crystal  space group  case  functional  remark  result
amorphous SiAsS (atomic ratio Si:As:S = 20:18:62)  -  -  an ML model of a learned potential  -  density 2.13 g/cm³
fcc Al(111) on tetragonal Cu2HgGeS4(001)  -  -  ML-r²SCAN+rVV10 with HSE06 band edges  this method failed a lab check  electron barrier 0.10 eV
SmSi2PIr4  C222  -  ML-r2SCAN  -  bulk modulus 216 GPa
As2Cu4Sr  R-3m  (21-31) slab  ML-r2SCAN  -  work function 3.78 eV
BeTi on amorphous HfO2  -  -  ML-r2SCAN  a learned potential made the glass; this method failed a lab check  effective work function 3.58 eV
B2FO4Y  P2_1/c  -  ML-r2SCAN  -  shear modulus 79 GPa
Au9PtSrY4  I4mm  -  ML-r2SCAN  -  plasma energy in r2SCAN 3.92 eV
Re in contact with Si(111)  -  -  ML-r2SCAN  -  interface energy 0.86 J/m²
Al6Ga5Ir15Ti4  Cm  -  ML-r2SCAN  -  predicted band gap 0.00 eV
amorphous Zn–Sn–Hf–Si–O (23 at.% Zn, 13.5 at.% Sn, 2.5 at.% Hf, 2 at.% Si and 59 at.% O)  -  -  ML-r²SCAN+rVV10  a learned potential made the glass  density 6.19 g/cm³
Ba2Co6O24SrV6  P-1  -  ML-r2SCAN  -  static permittivity 11.5
Ba2Mn2O13PPb3  I4_1/acd  -  ML-HSE06  -  static permittivity 17.1
AlMnSe4Zn2  I-42m  -  ML-r2SCAN  without LO-TO splitting  top optical phonon 340 cm-1
Ge3Mg3O18Sr3Y2  P31m  -  ML-r2SCAN  without LO-TO splitting  top optical phonon 917 cm-1
amorphous SiO2–HfO2 dielectric stack incorporating a layer of Lu–Ce–O with cation fractions of 50% Lu and 50% Ce  -  -  ML-r2SCAN  a learned potential made the glass; this method failed a lab check; the HfO2 is largely crystalline  threshold shift -0.371 V
CoAs2S2O4Cl12  P-1  (010) surface, from the bulk band edges  ML-HSE06  -  ionization energy 7.94 eV
ordered Zr0.75Ti0.25C  Cmmm  -  ML-PBEsol  -  phonon-limited resistivity at 300 K 18.0 μΩ cm
CrIn2Ti3  P-3m1  -  ML-r2SCAN  -  bulk modulus 105 GPa
Ir(001) on Sr2TiO4(001) (K2NiF4 structure)  -  -  ML-r²SCAN+rVV10 with HSE06 band edges  -  electron barrier 0.70 eV
ScAg4 in contact with F-terminated diamond(111)  -  -  ML-r²SCAN with HSE06 band edges  this method failed a lab check  electron barrier 0.46 eV
rhombohedral SnSb2Te4(0001) with a tetragonal ZnGeP2(110) overlayer  -  -  ML-r²SCAN+rVV10  this method failed a lab check  work of separation 0.31 J/m²
amorphous Si68Al32 oxynitride with 43% N  -  -  ML-r²SCAN+rVV10  a learned potential made the glass  density 2.85 g/cm³
orthorhombic Rb2P3(111)/cubic LaAlO3(110)  -  -  ML-r²SCAN+rVV10 with HSE06 band edges  -  valence offset (film less substrate) 3.52 eV
cubic CdSe(110)/trigonal La2O2Se(0001)  -  -  ML-r²SCAN+rVV10 with HSE06 band edges  -  valence offset (film less substrate) -0.21 eV